* amorphous Si–As–Se–S (16 at.% Si, 22 at.% As, 41 at.% Se and 21 at.% S): ML-HSE06 hybrid DFT (remark: a learned potential made the glass) predicted E_g (without band tails) 2.7 eV
* amorphous As12Te88: ML-r2SCAN+D3 (remark: a learned potential made the glass) predicted E_g (without band tails) 0.9 eV